Output of a DFT surrogate for materials that may not exist:

Within ML-r2SCAN+rVV10, Y2C3Sb (space group R-3m) is found to have a daylight through a 10 nm film of 48.6 %.
Within ML-DFT (r2SCAN), Sc6V21C26 (space group Fm-3m) is found to have an interband ε2 (1 eV) of 30.3.
KLi4GaO4 (space group Amm2) was studied in ML-DFT (r2SCAN), where its Debye temperature equals 571 K.
Within ML-DFT (r2SCAN), Sr2MgCu4Ga3 (space group P-4m2) is found to have a resistivity times mean free path of 12.8 ×10⁻¹⁶ Ω m².